Predictions of a model fitted to DFT (not calculations)

Task: estimate the ML-r²SCAN+rVV10 result for Si₃P₄ (Immm).
Answer: CIELAB lightness L* 70.2

Task: estimate the ML-DFT (r2SCAN) result for Tb₂CoCuZn (P2₁/m).
Answer: longitudinal speed of sound 3.48 km/s